According to ML-r²SCAN with HSE06 band edges, Ti_{Hf} in HfCu2Te3 [C2/m, no. 12] (remark: further charges may be stable) has a (+1/0) donor level above the valence band of 0.01 eV.
At the ML-HSE06 hybrid DFT level, Ti_{Sc} in ScCuSrSe2S [Cmcm, no. 63] (remark: further charges may be stable) shows a (+1/0) donor level above the valence band of 0.54 eV.
According to ML-HSE06 hybrid DFT, Zn_{Se} in Zn2CaSe3 [Cc, no. 9] (remark: further charges may be stable) has a (+1/0) donor level above the valence band of 1.75 eV.
At the ML-r²SCAN with HSE06 band edges level, La_{Ca} in Ti3La2Ca3O12 [Ia-3d, no. 230] (remark: further charges may be stable) shows a (+1/0) donor level above the valence band of 4.63 eV.
At the ML-HSE06 hybrid DFT level, In_{Cd} in ZnCd2MgS4 [I-42m, no. 121] (remark: further charges may be stable) shows a (+1/0) donor level above the valence band of 2.87 eV.
At the ML-HSE06 hybrid DFT level, Cl_{O} in AuAsO4 [C2/c, no. 15] (remark: further charges may be stable) shows a (+1/0) donor level above the valence band of 2.15 eV.
At the ML-r²SCAN with HSE06 band edges level, B on Hf's site in HfTiO4 [P-1] (remark: further charges may be stable) shows a (+1/0) donor level above the valence band of 1.18 eV.
According to ML-r²SCAN with HSE06 band edges, Ir on Cu's site in Cu2ZnSiSe4 [Pmn21] (remark: further charges may be stable) has a (+1/0) donor level above the valence band of 0.57 eV.
At the ML-DD-RSH-CAM level, N_{i} in TiZr3MgBa3N8 [C2/m, no. 12] (remark: further charges may be stable) shows a (+1/0) donor level above the valence band of 0.91 eV.
At the ML-DD-RSH-CAM level, Pr_{Mg} in Mg2K3F7 [I4/mmm, no. 139] (remark: further charges may be stable; 4f levels left out) shows a (+1/0) donor level above the valence band of 8.97 eV.
According to ML-HSE06 hybrid DFT, As on Si's site in Ru2Si3 [Pbcn] (remark: further charges may be stable) has a (+1/0) donor level above the valence band of 1.07 eV.
According to ML-r²SCAN with HSE06 band edges, Cl_{O} in Y2C3O9 [I213, no. 199] (remark: further charges may be stable) has a (+1/0) donor level above the valence band of 4.33 eV.
According to ML-HSE06 hybrid DFT, Al_{i} in AlInO3 [P63/mmc, no. 194] (remark: further charges may be stable) has a (+1/0) donor level above the valence band of 4.09 eV.
At the ML-HSE06 hybrid DFT level, interstitial H in Ti(CO3)2 [I-42d] (remark: further charges may be stable) shows a (+1/0) donor level above the valence band of 3.34 eV.
According to ML-HSE06 hybrid DFT, F_{S} in Pt2RbS3 [R-3m, no. 166] (remark: further charges may be stable) has a (+1/0) donor level above the valence band of 0.97 eV.
According to ML-r²SCAN with HSE06 band edges, As on S's site in Zn4BeS5 [I-4m2] (remark: further charges may be stable) has a (+1/0) donor level above the valence band of 0.55 eV.
At the ML-HSE06 hybrid DFT level, F on O's site in La2BeAl2TeO10 [P321] (remark: further charges may be stable) shows a (+1/0) donor level above the valence band of 3.82 eV.
At the ML-r²SCAN+rVV10 with HSE06 band edges level, O_{As} in Ba3As14 [P21/c, no. 14] (remark: further charges may be stable) shows a (+1/0) donor level above the valence band of 0.77 eV.
According to ML-r²SCAN with HSE06 band edges, In_{Cd} in CdBeSi2P4 [I-4, no. 82] (remark: further charges may be stable) has a (+1/0) donor level above the valence band of 2.04 eV.
At the ML-HSE06 hybrid DFT level, C_{P} in alpha-CdP2 (remark: further charges may be stable) shows a (+1/0) donor level above the valence band of 0.37 eV.
At the ML-DD-RSH-CAM level, Rb_{Cs} in RbCsTeSe [P3m1, no. 156] (remark: further charges may be stable) shows a (+1/0) donor level above the valence band of 0.65 eV.
According to ML-r²SCAN+rVV10 with HSE06 band edges, Vac_{S} in GaInS2 [C2/c, no. 15] (remark: further charges may be stable) has a (+1/0) donor level above the valence band of 0.44 eV.
According to ML-r²SCAN with HSE06 band edges, Vac_{As} in Cd4AlMg3Ge7As15 [Cmc21, no. 36] (remark: further charges may be stable) has a (+1/0) donor level above the valence band of 0.33 eV.
According to ML-DD-RSH-CAM, S_{Hg} in Cd3HgS4 [P-43m, no. 215] (remark: further charges may be stable) has a (+1/0) donor level above the valence band of 1.04 eV.
According to ML-HSE06 hybrid DFT, interstitial Se in CuAlSe2 [I-42d] (remark: further charges may be stable) has a (+1/0) donor level above the valence band of 0.18 eV.
At the ML-HSE06 hybrid DFT level, N vacancy in ZnMoN2 [P63/mmc] (remark: further charges may be stable) shows a (+1/0) donor level above the valence band of 0.32 eV.
According to ML-HSE06 hybrid DFT, In_{Cd} in AlCdSbSe [R3m, no. 160] (remark: further charges may be stable) has a (+1/0) donor level above the valence band of 1.35 eV.
At the ML-r²SCAN with HSE06 band edges level, H_{i} in GaInO3 [R-3, no. 148] (remark: further charges may be stable) shows a (+1/0) donor level above the valence band of 3.40 eV.
According to ML-HSE06 hybrid DFT, Lu_{Sr} in SrSi7P10 [P1, no. 1] (remark: further charges may be stable) has a (+1/0) donor level above the valence band of 1.24 eV.
At the ML-HSE06 hybrid DFT level, Cl_{O} in cubic V2HfO7 [Pa-3, no. 205] (remark: further charges may be stable) shows a (+1/0) donor level above the valence band of 2.92 eV.
According to ML-r²SCAN+rVV10 with HSE06 band edges, Ca_{i} in CaHgSe2 [P-4m2, no. 115] (remark: further charges may be stable) has a (+1/0) donor level above the valence band of 1.58 eV.
According to ML-HSE06 hybrid DFT, O on F's site in Cu2Ti4O9F2 [C2/m] (remark: further charges may be stable) has a (+1/0) donor level above the valence band of 0.47 eV.